The numbers that follow are not calculations or measurements: all are machine-learned estimates of what the specified method would give. Some random noise has been added.

Method: surrogate r2SCAN+rVV10; property: relaxed work of separation (cost per unit area of detaching the film, with the impurity on the more favourable face); structure: Fe (110)/MnP-type NiGe (011) with S at 1.9 atoms per nm² between film and substrate (remark: this method has passed no lab check, and failed one on pairs that react); value: 2.57 J/m2.
The relaxed separation energy per unit area that surrogate DFT-r2SCAN assigns to rock salt-type CaO (001) coated with TiAl (101), with 10.2 atoms of H per square nanometre at the boundary (remark: not checked against measurements) is about 0.6 J/m2.
If surrogate r2SCAN+rVV10 is used for Ni (111)/rhombohedral trifluoride-type AlF3 (11-20) with 4.3e14 S atoms per square centimetre between film and substrate (remark: this method failed a lab check: a work of adhesion's change between two substrates), the resulting work of adhesion (energy per area to part the interface into relaxed surfaces, leaving the impurity where the energy is lower) is 0.5 J/m2.
Our surrogate r2SCAN+rVV10 estimate of the film-substrate work of separation (including relaxation, with the impurity remaining on the surface where it is more stable) for Pd (111) in contact with HfO2 (111) (baddeleyite type) across an interface containing B impurities at 7.2e14 cm⁻² (remark: this method failed a lab check: a work of adhesion's change between two substrates) is about 0.98 J/m2.
The surrogate r2SCAN+rVV10 result for the relaxed film-substrate work of separation of a film of Pt (001) on scheelite-type SrMoO4 (112) with 7.4e14 atoms/cm² of Mg at the interface (remark: this method failed a lab check: a work of adhesion's change between two substrates) is 1.29 J/m2.
Q: What is the surrogate r2SCAN+rVV10 relaxed adhesion energy (work per area to split the interface, minimized over which surface keeps the impurity) for the interface between Ag (111) and Ta-terminated aluminium diboride-type TaB2 (0001) containing 6.9 B atoms per square nanometre (remark: this method has passed no lab check, and failed one on pairs that react)? A: 3.5 J/m2.
For an overlayer of In (101) on SiO2 (101) (α-cristobalite type) with 11.0 atoms of C per square nanometre at the buried interface (remark: this method failed a lab check: a work of adhesion's change between two substrates), we find the surrogate r2SCAN+rVV10 work of separation (relaxed separated slabs minus the joined interface, per unit area, with the impurity on its preferred side) to be 0.3 J/m2.
Here the work of separation (relaxed separated slabs minus the joined interface, per unit area, with the impurity on its preferred side) for rutile-type RuO2 (100) covered first with an amount of F equivalent to 0.80 ML and then with Pd (111) (remark: this method has passed no lab check, and failed one on pairs that react) is given by surrogate r2SCAN+rVV10 as 1.8 J/m2.
For the Cu (001)/CrB-type TaB (111) stack with Si impurities at 1.2e15 cm⁻² between the layers (remark: this method has passed no lab check, and failed one on pairs that react), we find the surrogate r2SCAN+rVV10 relaxed adhesion energy (work per area to split the interface, minimized over which surface keeps the impurity) to be 2.74 J/m2.
The value we adopt for the surrogate DFT-r2SCAN separation energy per unit area (after relaxation, impurity kept on the side that minimizes the energy) of Bi (0001) bonded to Al-terminated 211 MAX-type V2AlC (0001) with 13.1 Mn atoms per square nanometre in between (remark: not checked against measurements) is 1.98 J/m2.
We consider Ni (001) on spinel-type MgGa2O4 (001) with 8.7 atoms/nm² of Cl trapped beneath the film (remark: this method failed a lab check: a work of adhesion's change between two substrates), for which the surrogate r2SCAN+rVV10 relaxed film-substrate work of separation is 0.6 J/m2.
For the relaxed work of adhesion for Ag (111) bonded to α-MoB-type MoB (110) with 8.9 atoms/nm² of Ti in between (remark: not checked against measurements), the surrogate DFT-r2SCAN value is 2.3 J/m2.
The surrogate r2SCAN+rVV10 data give the work of adhesion (energy per area to part the interface into relaxed surfaces, leaving the impurity where the energy is lower) for the Co (0001)-on-rhombohedral oxyfluoride-type YOF (0001) interface carrying 9.4 H atoms per square nanometre (remark: this method failed a lab check: a work of adhesion's change between two substrates) as 0.5 J/m2.
The table lists the surrogate r2SCAN+rVV10 relaxed separation work (lower of the values for leaving the impurity on the film or on the substrate) for Ti (0001) deposited over a sheet density of 1.0e15 C atoms per cm² on Sr-terminated orthorhombic perovskite-type SrHfO3 (010) (remark: this method failed a lab check: a work of adhesion's change between two substrates) as about 0.9 J/m2.
Estimated work of adhesion (energy per area to part the interface into relaxed surfaces, leaving the impurity where the energy is lower) for Sn (100) on Al2O3 (0001) (corundum type) with an amount of B equivalent to 3/4 ML between them (remark: this method failed a lab check: a work of adhesion's change between two substrates) (surrogate r2SCAN+rVV10): 1.1 J/m2.
Going by surrogate r2SCAN+rVV10, the relaxed separation work for W (110) on anti-CdI2-type Nb2C (0001) with N at 0.42 monolayer coverage trapped beneath the film (remark: this method has passed no lab check, and failed one on pairs that react) should be 4.3 J/m2.
